Estimated by a model fitted to DFT

hexagonal SiC [P6₃mc, #186], diffusion of carbon-site indium via carbon vacancies, 4H, singly negative by surrogate DFT (r2SCAN) => migration barrier 5.23 eV
tetragonal ZrO₂ [P4₂/nmc, #137], interstitial rhenium (Reᵢ) diffusion, tetragonal, singly positive by ML-estimated DFT (r2SCAN) => migration barrier 2.19 eV